A fitted model's guesses for real and hypothetical materials.

With ML-r2SCAN+rVV10 shifted to the HSE06 gap, we obtain for TiAg₂Rb₂Te₄ (C222) an onset of direct absorption at 10 per μm of 2.38 eV.